Estimates for ideal, clean interfaces

cubic YPt₃(110)/tetragonal AlInAs₂(001) [zincblende (100)] interface; ML-r²SCAN+rVV10 (remark: this method failed a lab check: work of separation); work of separation 2.41 J/m²
monoclinic CoGe(100)/rhombohedral Sb₂Te₂Se(0001) interface; ML-r²SCAN+rVV10 (remark: this method failed a lab check: work of separation); work of separation 0.92 J/m²
hexagonal Ti₅Si₃(0001)/cubic Pt(111) interface; ML-r²SCAN+rVV10; work of separation 5.52 J/m²
orthorhombic CaTi₂O₄(001)/cubic ScB₁₂(110) interface; ML-r²SCAN+rVV10; work of separation 2.48 J/m²
monoclinic Ni₃Sn₄(001)/orthorhombic Pd₃Te₂(010) interface; ML-r²SCAN+rVV10; work of separation 2.01 J/m²
I4/m Nb5Se4(110) on P63/mmc InGaO3(10-12); ML-r²SCAN+rVV10 (remark: this method failed a lab check: work of separation); work of separation 1.52 J/m²
cubic TbHg(100)/tetragonal BaNb₄O₆(001) interface; ML-r²SCAN+rVV10; work of separation 2.3 J/m²
Pmn21 WTe2(001) on I4/mcm Co2B(110); ML-r²SCAN+rVV10; work of separation 1.79 J/m²